Approximate values from a learned model for materials that may not exist (not calculations):

Formula  Symmetry  System  Functional  Remark  Result
In2Cs2As3  C2/m, no. 12  carriers: holes  ML-HSE06 with spin-orbit coupling where it matters, averaged at 300 K, over all directions  -  ⟨mh*⟩ (HSE06) 0.62 m_e
Mg7GeSb3AsP2  P-3m1  (10-12) surface  ML-r2SCAN+rVV10  -  γ_surf 0.67 J/m²
RhNiY2B2N2  P-4m2, no. 115  -  ML-r2SCAN meta-GGA  -  modulus of rigidity (G) 103 GPa
β-(Al0.625Ga0.375)2O3/β-Ga2O3 heterojunction, pseudomorphic on β-Al0.25Ga1.75O3(010)  -  -  an ML model of a dielectric-dependent hybrid + spin-orbit coupling  this method failed a lab check  barrier height for electrons going from β-Al1.25Ga0.75O3 to β-Ga2O3 -1.31 eV
Ge2SiO7  C2221  -  ML-r2SCAN+rVV10  -  estimated bandgap energy 3.61 eV
a-Si13As11S76  -  -  ML-r2SCAN+D3  a learned potential made the glass  estimated E_gap (excl. tail states) 2.49 eV
AgPO4  C2/c  at 300 K  ML-r2SCAN meta-GGA  -  isotope-pure lattice thermal conductivity (LTC) 9.8 W m-1 K-1
ordered AlSb0.5P0.5(010) slab  Pmn21, no. 31  -  ML-r2SCAN+rVV10  -  ionization potential 5.27 eV
amorphous Al44Zr27La18N11 oxide  -  -  ML-r2SCAN+rVV10  a learned potential made the glass  mass density ρm 4.68 g cm⁻³
amorphous 78.6Ta2O5·19.6GeO2·1.8TiO2  -  -  ML-r2SCAN+rVV10  a learned potential made the glass  mass density ρm 7.10 g cm⁻³
a-Si0.69B0.31O0.264N1.054  -  -  ML-r2SCAN+rVV10  a learned potential made the glass  formation energy E_f -1.32 eV atom⁻¹
Hf3Mo2O12  P21/c  -  ML-r2SCAN+rVV10  -  bulk modulus K 87 GPa